Properties predicted by machine learning for real and hypothetical materials (not first-principles results):

We ran ML-DFT (r2SCAN) on La₂Ag₂Cu₃ (C2/m) and found that its Drude plasma energy ħΩ_p is 3.63 eV.

We ran ML-DFT (r2SCAN) on a Sn₃Re gate electrode on ZrO₂, with 4.5 O/nm² at the interface (remark: a learned potential made the glass; this method failed a lab check) and found that its EWF is 4.48 eV.

When C and H on each other's sites in C₂₁H₁₅BrO (Cc) (charge: 0) is calculated with ML-DFT (r2SCAN), the energy cost of swapping two nearby atoms is 0.86 eV.

We ran ML-DFT (r2SCAN) on YMg9Au3 (C2/m) and found that its estimated VBM–CBM gap is 0.00 eV.

We ran ML-hybrid DFT (HSE06) on KTaN₂ (Cm) and found that its high-frequency dielectric constant is 5.19.

When the Sr₀.₅Pb₀.₅Zr₀.₇₅Hf₀.₂₅O₃/LaInₓLu₁₋ₓO₃ (x = 0.5) interface, (001) orientation, at the in-plane lattice constant of Ba₀.₅Ca₀.₅HfO₃ is calculated with an ML model of a dielectric-dependent hybrid + spin-orbit coupling (remark: this method failed a lab check), the conduction band offset E_c(second layer) − E_c(first layer) is 1.44 eV.

We ran ML-r2SCAN+rVV10 on Ti(0001) (P6₃/mmc) on TaSi₃P₄(102) (I4̄2m) (remark: this method failed a lab check) and found that its work of separation per unit area is 3.87 J m⁻².

When a (011̄2) slab of Na₄CdBr₆ (R3̄c) is calculated with ML-r2SCAN+rVV10, the E_surf is 0.30 J m⁻².